Provenance: each value below was estimated by a machine-learned model emulating the named method, and none was calculated or measured. Some random noise has been added.

The entry for BaGe$_6$ (relaxed from COD 4341768) on Si(001) with antimony on a host lattice site at the interface (remark: an idealized interface) records the ML-predicted DFT-r2SCAN interface segregation energy (referenced to the dopant inside the semiconductor, negative if the best interface site attracts it) as -1.7 eV.
For a system consisting of an extra aluminum atom between lattice sites at the interface between ScRh$_3$ and Si(001) (remark: an idealized interface), the ML-predicted DFT-r2SCAN segregation energy is -3.14 eV.
The value we adopt for the ML-predicted DFT-r2SCAN bulk-to-interface transfer energy (dopant energy at the best interface site minus that in the semiconductor) of one platinum atom in an interstitial position where Sn meets SiGe(001) (remark: an idealized interface) is -2.10 eV.
The table lists the ML-predicted DFT-r2SCAN interface segregation energy (referenced to the dopant inside the semiconductor, negative if the best interface site attracts it) for the W_i defect at the buried interface of WP$_2$-covered Si(111) (remark: an idealized interface) as -3.44 eV.
The dopant segregation energy (positive if the dopant prefers the semiconductor interior to every interface site) for ruthenium at an interstitial site located at the Si(001)/a-Al$_{0.6}$Nd$_{0.4}$O$_{1.5}$ boundary (remark: an idealized interface; a learned potential made the glass), according to ML-predicted DFT-r2SCAN, is 0.20 eV.
For a single aluminum interstitial sitting between the V$_3$Ge film and the Si(111) surface (remark: an idealized interface), the dopant segregation energy (best interface site relative to the semiconductor interior, negative if the interface is preferred) at the ML-predicted DFT-r2SCAN level of theory is -3.02 eV.
For the best-site segregation energy (interface minus semiconductor interior) for the Er$_5$Si$_3$/Ge(001) interface with a substitutional tin atom (remark: an idealized interface), the ML-predicted DFT-r2SCAN value is -0.3 eV.
Method: ML-predicted DFT-r2SCAN; property: solute segregation energy (energy with the dopant at its preferred interface site less that with it in the semiconductor); structure: an extra zinc atom between lattice sites at the interface of Si(110) with an overlayer of Mo (remark: an idealized interface); value: -2.0 eV.
The ML-predicted DFT-r2SCAN prediction for the segregation energy (negative when the best interface site is more stable than a site inside the semiconductor) of substitutional carbon in the interfacial region of TiB/Si(110) (remark: an idealized interface) is -0.9 eV.
The ML-predicted DFT-r2SCAN value of the bulk-to-interface segregation energy for an interface between NbGe$_2$ and Si(111) containing a single tellurium atom replacing Si (remark: an idealized interface) is about -2.5 eV.
For the titanium interstitial at the plane of contact between V and Ge(001) (remark: an idealized interface), the best-site segregation energy (interface minus semiconductor interior) at the ML-predicted DFT-r2SCAN level of theory is about -2.7 eV.
In the case of an interstitial hydrogen atom placed at the Na-on-Si(001) interface (remark: an idealized interface), the segregation energy (minimum dopant energy over interface sites minus its energy within the semiconductor) from ML-predicted DFT-r2SCAN is -1.9 eV.
According to ML-predicted DFT-r2SCAN, the segregation energy for a substitutional sulfur atom at the plane of contact between a-Lu$_{0.8}$Nb$_{0.2}$O$_{1.7}$ and Ge(001) (remark: an idealized interface; a learned potential made the glass) equals -1.01 eV.
Using ML-predicted DFT-r2SCAN, we find that the segregation energy (dopant energy at the best interface site minus that inside the semiconductor) for interstitial zirconium at the boundary between Si(001) and a film of a-TiO$_2$ (remark: an idealized interface; a learned potential made the glass) is -3.0 eV.
For a single nitrogen atom replacing Si at the interface of Gd$_3$Si$_5$ on Si(110) (remark: an idealized interface), the dopant segregation energy at the ML-predicted DFT-r2SCAN level of theory is -3.12 eV.
The ML-predicted DFT-r2SCAN functional places the interface segregation energy for the zirconium interstitial at an interface site in the HfN/SiGe(110) stack (remark: an idealized interface) at -2.21 eV.
